According to ML-r²SCAN, Er2PdPt2Au in P2/m has a states at the Fermi level of 0.32 per eV per atom.